Surrogate-model predictions

Formula, Space group, Case, Method, Migration barrier [eV]
SiC, F-43m, "Hf migration by the vacancy mechanism, 3C, on Si's site, paired with a vacancy of Si, charge 0", estimated DFT-r2SCAN, 5.19
SnO, P4/nmm, "S migration by the vacancy mechanism, tetragonal, on O's site, paired with a vacancy of O, charge 0", surrogate DFT-r2SCAN, 2